Learned estimates of DFT results for real and hypothetical materials (not calculations)

FeMnTaSi (#216), Pd substitutional on Si (Pd(Si)) | ML-DFT-HSE06 (remark: further charges may be stable) | (0/-) thermodynamic transition level above the valence band edge 0.58 eV